| Compound | Space group | Theory | Remark | Result |
|---|---|---|---|---|
| TiN (001)/Nb$_{2}$O$_{5}$ (111) interface | - | ML-r2SCAN+rVV10 with HSE06 band edges | - | E$_{c}$ − E$_{F}$ at the interface 0.40 eV |
| hexagonal CuCo$_{6}$O$_{3}$(10-10) surface | P6$_{3}$/mmc | ML-PBEsol | - | electron work function 4.93 eV |
| orthorhombic RbZr$_{2}$S$_{4}$(100) surface | Pnma | ML-r2SCAN | - | electron work function 2.48 eV |
| cubic Na$_{2}$S (111) with a Fe2P-type Pd$_{2}$Si (11-21) overlayer | - | ML-r2SCAN+rVV10 with HSE06 band edges | this method failed a lab check | E$_{c}$ − E$_{F}$ at the interface 1.54 eV |